Surrogate-model predictions

theta-Al2O3 (space group C2/m), In_Al-S_O pair; surrogate HSE06; binding energy of the +4 complex 0.46 eV
polar orthorhombic HfO2 (space group Pca21), Y_Hf-F_i pair; ML-HSE06; fixed-charge binding energy for Y_Hf(-1) + F_i(0) → Y_Hf–F_i(-1) 0.37 eV
HfZrO4 (space group Pc), 1NN complex of Cd substituting for Hf with one F atom in place of a host O atom, an ordered alloy; ML-HSE06; binding energy of the neutral pair 4.87 eV
alpha-GaN, nearest-neighbour configuration of Ti at a site normally held by Ga and the Fe-on-Ga substitution; ML-estimated HSE06; binding energy (positive if they attract) (Fe_Ga(-1) + Ti_Ga(+1) → Fe_Ga–Ti_Ga(0)) 0.71 eV